Neural-network predictions

[ML-r2SCAN with hybrid band edges] amorphous N0.7Mg0.3O2.05/4H-SiC interface (remark: a learned potential made the glass; this method failed a lab check): electron tunneling barrier = 1.7 eV
[ML-r2SCAN+rVV10] In7AsN8 in C2/m: shear modulus G = 81 GPa
[ML-r2SCAN+rVV10] CdMgTe2 (110) surface in I-42d, from the bulk band edges: VBM depth below vacuum = 5.9 eV
[ML-r2SCAN with HSE06's shift] amorphous Ga67Y19Fe14 oxynitride with 30% N (remark: a learned potential made the glass; this method failed a lab check): estimated E_g (Tauc) = 3.2 eV
[ML-r2SCAN+rVV10] Ba6Bi3S in P21/c: ω_p = 0.8 eV
[ML-DFT (r2SCAN)] Rh20Sc5Zr2Hf3 in P63mc: ω_p = 2.9 eV
[ML-r2SCAN+rVV10] C12H10Cl3I2Rh in P-1: hole effective mass m_p* = 8 m_e
[ML-HSE06+SOC] interface of Al0.0625Ga0.9375As0.6875P0.3125 with GaAs1−xPx (x = 0.5625), (001) orientation, at the in-plane lattice constant of In0.6875Al0.3125P (remark: this method failed a lab check): valence band offset E_v(Al0.0625Ga0.9375As0.6875P0.3125) − E_v(GaAs0.4375P0.5625) = 0.0 eV
[ML-DFT (r2SCAN)] Sr3Pd4Al4 in Immm: ω_p = 3.9 eV
[ML-HSE06+SOC] interface of InxGa1−xAs (x = 0.9375) with MgSe1−xTex (x = 0.125), (001) orientation, at the in-plane lattice constant of In0.125Ga0.875Sb (remark: this method failed a lab check): valence band offset E_v(In0.9375Ga0.0625As) − E_v(MgSe0.875Te0.125) = 1.3 eV
[ML-PBEsol+U] SbFeO3 in R3m: low-frequency dielectric constant = 20
[ML-r2SCAN+rVV10] Rh2La3N3 (0001) surface in P63/mcm: vacuum work function = 3.0 eV
[ML-r2SCAN with HSE06's shift] a-Nb17.9Hf8.6Ta3.3O70.2 (remark: a learned potential made the glass; this method failed a lab check): estimated E_g (Tauc) = 4.3 eV
[ML-r2SCAN+rVV10] amorphous Ni63Pb37 oxide (remark: a learned potential made the glass): density = 7.4 g/cm³
[ML-r2SCAN+D3] a-GeAsTeS (atomic ratio Ge:As:Te:S = 4:32:58:6) (remark: a learned potential made the glass): estimated bandgap energy with band tails omitted = 1.0 eV
[ML-r2SCAN+rVV10] Tl2Mg(CO3)2 in R-3: electron effective mass = 0.9 m_e
[ML-r2SCAN+rVV10] Na4SrBr6 in Pmc21: K_0 = 22 GPa
[ML-DFT (r2SCAN)] Pd7Al2Sn in I4/mmm: shear modulus G = 52 GPa
[ML-r2SCAN+rVV10 with HSE06 band edges] LiTaO3(11−20) with a Pt(001) overlayer: n-type barrier height = 2.0 eV
[ML-DFT (r2SCAN)] NbZn3 on diamond(111): interface energy = 3.5 J m-2
[ML-DFT (r2SCAN)] TiSb on top of 6H-SiC(0001): interface energy = 1.5 J m-2
[an ML model of the study of adsorption in HSE06 (starting from r2SCAN's structures)] PbBe2SiTe4 (100) surface in I-4: E_ad of S using HSE06 = -1.1 eV
[ML-DFT (r2SCAN)] CoFe6Ge (01-12) surface in R3m: vacuum work function = 4.3 eV
[ML-r2SCAN+rVV10] SiAs2S5 (010) surface in P212121, from the bulk band edges: VBM depth below vacuum = 6.3 eV